1. film of fcc Al(100) on orthorhombic Na3AgO2(001): ML-r²SCAN+rVV10 (remark: this method failed a lab check) work of separation per unit area 1.28 J/m²
2. 1T-TaS2/ML HfSe2: ML-r²SCAN+rVV10 ideal work of separation (unrelaxed) 0.27 J/m²